Within ML-r²SCAN, BaMn₄As₃ in P4/mmm is found to have an interband ε2 (1 eV) of 8.
LiCaGe₂ in Pnma was studied in ML-r²SCAN, where its interband ε2 (1 eV) equals 11.
Within ML-r²SCAN, NbCo₆Ga₅ in Cmmm is found to have an interband ε2 (1 eV) of 21.
Within ML-r²SCAN, Ca₂AuSi₃ in P6/mmm is found to have an interband ε2 (1 eV) of 13.
Nb10In2Mo2C9 in C2/m was studied in ML-r²SCAN, where its interband ε2 (1 eV) equals 37.
SnSc2Rh in P42/mmc was studied in ML-r²SCAN, where its interband ε2 (1 eV) equals 30.
BaPu₂TiRh₂ in Fmm2 was studied in ML-r²SCAN, where its interband ε2 (1 eV) equals 36.
Within ML-r²SCAN, Sr₂ScIr₄Ge₃ in P4̄m2 is found to have an interband ε2 (1 eV) of 24.
Ca₂PtAu₆ in I4/mmm was studied in ML-r²SCAN, where its interband ε2 (1 eV) equals 30.
La3Au4Te2 in C2/m was studied in ML-r²SCAN, where its interband ε2 (1 eV) equals 15.
Within ML-r²SCAN, V₄P₃ in I4̄3d is found to have an interband ε2 (1 eV) of 46.
Within ML-r²SCAN, NiPdSn₂ in P2₁/m is found to have an interband ε2 (1 eV) of 30.
TaNbRuTe in Pmmm was studied in ML-r²SCAN, where its interband ε2 (1 eV) equals 26.
Ta₄Co₃ in P6/mmm was studied in ML-r²SCAN, where its interband ε2 (1 eV) equals 54.
Ca₂Sc₃Sb₄ in P2₁/c was studied in ML-r²SCAN+rVV10, where its interband ε2 (1 eV) equals 10.
Within ML-r²SCAN+rVV10, Ca₂Sb₃ in Pnna is found to have an interband ε2 (1 eV) of 23.
Gd2CCl in P63/mmc was studied in ML-r²SCAN, where its interband ε2 (1 eV) equals 8.
Sr₂Al₁₃CrFe₃Ni in R3̄m was studied in ML-r²SCAN, where its interband ε2 (1 eV) equals 31.
Within ML-r²SCAN, PtNiCu in P4/nmm is found to have an interband ε2 (1 eV) of 48.
Within ML-r²SCAN, Ti₂Zn₅Sn in Pbam is found to have an interband ε2 (1 eV) of 23.
Si3Ge2Ga4 in C2/m was studied in ML-r²SCAN, where its interband ε2 (1 eV) equals 3.9.
Within ML-r²SCAN, BaPd₂P₂ in I4/mmm is found to have an interband ε2 (1 eV) of 11.
Lu3Zn4P2 in P-62m was studied in ML-r²SCAN, where its interband ε2 (1 eV) equals 16.
Mn₂Co₃Si in Cmmm was studied in ML-r²SCAN, where its interband ε2 (1 eV) equals 24.